Task: estimate the ML-r2SCAN result for the (100) tetragonal GeRuTa4 surface (P4/mcc).
Answer: ΔE_H* (r2SCAN) -0.99 eV

Q: What does ML-r2SCAN+rVV10 give for the (100) orthorhombic Ba2Bi3Pd surface (Pmm2)?
A: The workfunction is 3.44 eV.